Estimates from a network trained on simulations for real and hypothetical materials (not first-principles results)

Task: estimate the ML-r2SCAN+rVV10 with HSE06 band edges result for the Cu(001)/Cu2O(111) interface.
Answer: electron barrier 0.96 eV

Q: What does ML-r2SCAN+rVV10 with HSE06 band edges give for the Bi(0001)/Ta3N5(011) interface?
A: The electron barrier is 0.05 eV.

Task: estimate the ML-r2SCAN+rVV10 with HSE06 band edges result for the Ni(001)/Li2O(111) interface.
Answer: electron barrier 4.33 eV

Q: What does ML-r2SCAN+rVV10 with HSE06 band edges give for the Ni(111)/CdF2(110) interface?
A: The electron barrier is 0.74 eV.

Task: estimate the ML-r2SCAN+rVV10 with HSE06 band edges result for Ir(001) on PbF2(111) (fluorite structure).
Answer: electron barrier 3.01 eV

Q: What does ML-r2SCAN+rVV10 with HSE06 band edges give for the Pt(111)/α-cristobalite-structured SiO2(101) interface?
A: The electron barrier is 4.67 eV.

Task: estimate the ML-r2SCAN+rVV10 with HSE06 band edges result for W(110) on LaInO3(100) (orthorhombic perovskite structure).
Answer: electron barrier 0.82 eV

Task: estimate the ML-r2SCAN+rVV10 with HSE06 band edges result for Sc(0001) on KCl(001) (rock salt structure).
Answer: electron barrier 1.07 eV

Q: What does ML-r2SCAN+rVV10 with HSE06 band edges give for the Ba(110)/Sc2Si2O7(110) interface?
A: The electron barrier is 0.93 eV.

Q: What does ML-r2SCAN+rVV10 with HSE06 band edges give for the Zr(0001)/brookite-structured TiO2(001) interface?
A: The electron barrier is 0.28 eV.

Task: estimate the ML-r2SCAN+rVV10 with HSE06 band edges result for Pd(111) on Ta3N5(011) (pseudobrookite structure).
Answer: electron barrier 0.52 eV

Task: estimate the ML-r2SCAN+rVV10 with HSE06 band edges result for the Cu(111)/ZnAl2O4(001) interface.
Answer: electron barrier 2.64 eV